crystal & functional & remark & electron barrier from β-Al$_{1.25}$In$_{0.25}$Ga$_{0.5}$O$_{3}$ into β-AlIn$_{0.25}$Ga$_{0.75}$O$_{3}$ [eV] \\
\hline
β-Al$_{1.25}$In$_{0.25}$Ga$_{0.5}$O$_{3}$/β-AlGa$_{0.75}$In$_{0.25}$O$_{3}$ heterostructure grown on β-Al$_{0.75}$Ga$_{1.25}$O$_{3}$(010) & an ML model of a dielectric-dependent hybrid+SOC & this method failed a lab check & -0.14 \\